Machine-learning estimates for real and hypothetical materials (not first-principles results)

formula & method & remark & electron barrier [eV] \\
\hline
PtSn2 on Si(111), with segregated Ga & ML-r2SCAN with HSE06 band edges & this method failed a lab check & 0.75 \\
V2C on CdTe(001) & ML-r2SCAN with HSE06 band edges & this method failed a lab check & 0.35 \\
interface between YRh₅ and 3C-SiC(001) & ML-r2SCAN with HSE06 band edges & this method failed a lab check & 0.58 \\
interface between CoSb and Si(111) & ML-r2SCAN with HSE06 band edges & this method failed a lab check & 0.49 \\